compound	space group	functional	remark	result
BaAc2ZnS5	I4/mcm	ML-r²SCAN	-	low-frequency dielectric constant 19.8
FeC2N2Se2 in bilayer form	-	ML-r2SCAN+rVV10	this method failed a lab check	work of adhesion 0.226 J/m2